Estimates for ideal, clean interfaces

Rh₂P(100) (Fm-3m) deposited on NiB(010) (Cmcm) was studied in ML-predicted r2SCAN+rVV10, where its ideal work of separation equals 3.87 J/m2.

Within ML-predicted r2SCAN+rVV10, W(110) (Im-3m) deposited on SiC(100) (F-43m) (remark: this method failed a lab check: work of separation) is found to have an ideal work of separation of 5.99 J/m2.

P-31c Ti6O(0001) on P-3m1 ZrSe2(0001) was studied in ML-predicted r2SCAN+rVV10 (remark: this method failed a lab check: work of separation), where its ideal work of separation equals 2.29 J/m2.

Ru(0001) on top of TaN-terminated Ta₂N(−12−11) (ε-Fe2N structure) was studied in ML-predicted r2SCAN+rVV10 (remark: this method has passed no lab check, and failed one on pairs that react), where its ideal work of separation equals 5.04 J/m2.

Ru(10-11) (P6₃/mmc) deposited on CsPbCl₃(100) (Pm-3m) was studied in ML-predicted r2SCAN+rVV10 (remark: this method failed a lab check: work of separation), where its ideal work of separation equals 1.09 J/m2.

Within ML-predicted r2SCAN+rVV10, Pd₇Se₄(110) (P2₁2₁2) deposited on MgSiAs₂(110) (I-42d) (remark: this method failed a lab check: work of separation) is found to have an ideal work of separation of 1.64 J/m2.

LaSe(100) (Fm-3m) deposited on Th(111) (Fm-3m) was studied in ML-predicted r2SCAN+rVV10, where its ideal work of separation equals 1.32 J/m2.

Fm-3m LaSb(100) on I41/a CaZnF4(001) was studied in ML-predicted r2SCAN+rVV10 (remark: this method failed a lab check: work of separation), where its ideal work of separation equals 0.85 J/m2.

Within ML-predicted r2SCAN+rVV10, Pm-3m TbHg(110) on Fm-3m Au(111) is found to have an ideal work of separation of 2.67 J/m2.

Pnnm FeSe2(010) on I4/mmm Ca4Sb2O(001) was studied in ML-predicted r2SCAN+rVV10, where its ideal work of separation equals 0.72 J/m2.

Within ML-predicted r2SCAN+rVV10, Nb(110) (Im-3m) deposited on TaB₂(10-12) (P6/mmm) is found to have an ideal work of separation of 4.36 J/m2.

Within ML-predicted r2SCAN+rVV10, LaSn₃(100) (Pm-3m) deposited on PrPt₂(100) (Fd-3m) is found to have an ideal work of separation of 2.57 J/m2.